Estimates, from a fitted model

# ML-estimated thermal conductivity k [W/(m K)]; ML-estimated bulk modulus [GPa]; ML-estimated hardness [GPa]; ML-estimated fusion temperature [K]
LiY0.56Lu0.44F4, 4.21 80 2.6 1140
Sm₃Ga₅Te₁₂, 0.84 37 2.2 1162
SrSc2Te4, 1.28 45 2.2 1589
Li₀.₆₇Ag₀.₃₃InSe₂, 1.38 38 1.6 1101
Ca₂LaTa₃O₁₁, 1.62 130 8 1964
Al0.91B0.09N, 14.9 220 19 2237
LiYb3P3, 2.19 70 4.6 1636
cubic Cd₀.₈₃Hg₀.₁₇Te (F4̄3m, no. 216), 1.31 40 0.65 1201
Tb₂Zr₂O₇, 1.95 170 13 2527
Ta₄GeTe₄, 1.55 44 3.1 1547
Mg₂PdBi₂, 15.4 54 1.9 889
SrPtF₆, 1.12 26 2.2 815
CuCo₀.₆₆Sn₁.₃₄S₄, 1.17 70 3.4 1063
Tl₃Cr₅Ag₂Se₁₂, 0.83 60 2.0 1152
Ba₀.₁Sr₁.₉SnS₃F₂, 1.30 47 2.3 1307
Gd₀.₉Y₀.₁EuS₃, 1.58 77 2.8 1716
orthorhombic LiAgS (Pnma, no. 62), 1.07 52 0.78 1112
Sr₀.₀₅Ca₀.₉₅H₂O₂, 11.4 33 2.7 1024
As2PdSe5, 2.88 22 0.9 708
CsLiSe, 1.00 21 1.1 1061
ScSm₂BiHf₂O₁₀, 1.12 150 9 2037
In2Hf2O7, 2.09 200 13 2175
Sm4BeGe4O15, 2.39 140 8 1808
monoclinic AgLu(WO₄)₂ (C2/c, no. 15), 2.02 130 5.1 1429
Ba₃Ge₂Se₆, 0.88 32 2.0 1357
RbNa₂AsS₄, 1.08 21 1.2 875
Cd3Sb, 27.4 46 1.1 575
MgSnP2, 7.8 63 4.8 1190
BaZnSi₂O₆, 2.13 75 7.1 1598
Sc₀.₂₇Al₀.₇₃N, 10.9 170 15 2295
Nd₄(ZrO₄)₃, 2.21 160 10 2555
Sb₄MnGe₂, 5.1 46 2.4 764